Surrogate-model predictions

## cubic MnS(100)/monoclinic HfZrO4(001) [ferroelectric hafnia (100)] stack
ML-estimated r2SCAN+rVV10 results
work of separation per unit area: 1.53 J/m²

## monoclinic CuAl(001)/hexagonal Hf(10-11) stack
ML-estimated r2SCAN+rVV10 results
work of separation per unit area: 3.55 J/m²

## FeB-type ZrGe(001)/tetragonal InGaSb2(100) [zincblende (110)] stack
ML-estimated r2SCAN+rVV10 results
remark: this method failed a lab check: work of separation
work of separation per unit area: 1.2 J/m²

## hexagonal Co(0001)/zinc-blende ZnTe(110) stack
ML-estimated r2SCAN+rVV10 results
remark: this method failed a lab check: work of separation
work of separation per unit area: 1.45 J/m²

## trigonal CaZn2P2(10-11)/orthorhombic SiS2(010) stack
ML-estimated r2SCAN+rVV10 results
work of separation per unit area: 0.26 J/m²

## P-3m1 Sc2C(0001) on P63/mmc WSe2(0001)
ML-estimated r2SCAN+rVV10 results
remark: this method failed a lab check: work of separation
work of separation per unit area: 2.03 J/m²

## CsCl-type NdZn(110)/monoclinic NbAs2(20-1) stack
ML-estimated r2SCAN+rVV10 results
work of separation per unit area: 2.44 J/m²

## K(110) in contact with Zr-terminated CaZrO3(010) (orthorhombic perovskite structure)
ML-estimated r2SCAN+rVV10 results
remark: this method failed a lab check: a work of adhesion's change between two substrates
interface separation energy: 0.62 J/m²